Machine-learning estimates, not calculations

According to ML-predicted r2SCAN+rVV10, trigonal tantalum hemicarbide (10-10) deposited on MAX-phase V2GaC(0001) has a work of interfacial separation of 6.13 J m-2.
At the ML-predicted r2SCAN+rVV10 level, Fm-3m K2SnCl6(110) on Pnma Bi2S3(100) shows a work of interfacial separation of 0.2 J m-2.
At the ML-predicted r2SCAN+rVV10 level, hexagonal yttrium disilicide (10-11) deposited on t-ZrO2(001) (remark: this method failed a lab check: work of separation) shows a work of interfacial separation of 0.98 J m-2.
At the ML-predicted r2SCAN+rVV10 level, P4/nmm PbClF(001) on Cmcm Sr3Sn2O7(100) shows a work of interfacial separation of 0.57 J m-2.
According to ML-predicted r2SCAN+rVV10, Mn5Si3-type Y5Si3(10-10) deposited on rhombohedral LiPb(01-12) has a work of interfacial separation of 1.76 J m-2.
According to ML-predicted r2SCAN+rVV10, Cmcm CaAg(010) on Fm-3m Rh(100) has a work of interfacial separation of 2.89 J m-2.
According to ML-predicted r2SCAN+rVV10, NaCl-type sodium iodide (110) deposited on cubic cadmium telluride (110) has a work of interfacial separation of 0.46 J m-2.
According to ML-predicted r2SCAN+rVV10, polar orthorhombic zirconia(100) deposited on cubic antiperovskite Sr3BiN(110) has a work of interfacial separation of 0.86 J m-2.
According to ML-predicted r2SCAN+rVV10, potassium(110) on top of C40-type niobium disilicide (11−21) (remark: this method has passed no lab check, and failed one on pairs that react) has a work of separation (WoS) of 1.01 J m-2.
At the ML-predicted r2SCAN+rVV10 level, Pm-3m TbHg(100) on I4/mmm In(110) shows a work of interfacial separation of 2.24 J m-2.
According to ML-predicted r2SCAN+rVV10, monoclinic Ni3Sn4(001) deposited on cubic magnesium stannide (111) (remark: this method failed a lab check: work of separation) has a work of interfacial separation of 1.11 J m-2.
At the ML-predicted r2SCAN+rVV10 level, hexagonal strontium(10-11) deposited on body-centered cubic molybdenum(111) shows a work of interfacial separation of 2.3 J m-2.